Output of a DFT surrogate for known or invented materials (not calculations)

aluminum bismuth arsenide (Al3BiAs4) in P-43m, T = 300 K by ML-r2SCAN+rVV10 -> median phonon mean free path for heat conduction 58 nm
NiGaIO6 in P-31c, T = 300 K by ML-r2SCAN+U -> median phonon mean free path for heat conduction 57 nm
ZnCuGe2O6 in P21/c, T = 300 K by ML-r2SCAN -> median phonon mean free path for heat conduction 18.6 nm
Y2TeS2 in Immm, T = 300 K by ML-r2SCAN+rVV10 -> median phonon mean free path for heat conduction 21.5 nm